Machine-learning estimates, not calculations

ML-HSE06 predicts that an O vacancy next to an extra, interstitial Co atom in monoclinic ZrO2 [P21/c] has a neutral binding energy of 0.98 eV.
estimated HSE06 predicts that the nearest-neighbour pair of a single Hf atom replacing Ga and F on the N sublattice in wurtzite GaN has a binding energy with the Fermi level at mid-gap of -1.07 eV.
surrogate HSE06 gives a Mn atom occupying a Hf site next to Y substituting for Hf in monoclinic HfO2 [P21/c] a binding energy (positive if they attract) (between neutral defects) of 1.02 eV.
ML-predicted HSE06 predicts that the 1NN complex of Sc at a site normally held by Ce with the Al_Ce substitutional defect in ceria (CeO2) [Fm-3m] has a binding energy (attraction positive) for Al_Ce(+1) + Sc_Ce(-1) → Al_Ce–Sc_Ce(0) of 0.94 eV.